Estimates, from a fitted model

# ML-estimated room-temperature thermal conductivity [W/(m K)]; ML-estimated heat of formation [eV/atom]; ML-estimated volume per atom [Å³/atom]
PtSb$_3$ 5.4 -0.41 25.2
TiMnAs 5.8 -0.72 14.81
HoSeS 1.97 -1.9 22.0
ZnGeSb2 7.4 -0.08 28.1
LiBr$_{0.8}$Cl$_{0.2}$ 1.34 -1.9 20.3
ScSn$_4$SeI$_3$O$_{12}$ 1.39 -1.7 18.32
GdHgRuSe$_2$O$_2$ 1.33 -1.5 18.48
Cd0.42Sr0.58F2 2.15 -3.5 14.66
LaCuSe0.05S0.95O 2.12 -2.3 17.05
Zn$_6$Sn$_9$As$_{16}$ 3.00 -0.20 25.7
Cu$_3$NbTe$_{3.8}$O$_{0.2}$ 2.56 -0.38 25.5
PrTeCuO 2.19 -2.0 19.82
ZnGeO$_2$ 4.22 -1.6 14.37
MgY$_2$Te$_4$ 1.77 -1.5 33.7
K$_2$Li$_{14}$Ti$_3$O$_{14}$ 2.46 -2.5 10.26
InP$_{0.05}$As$_{0.95}$ 12.4 -0.30 27.7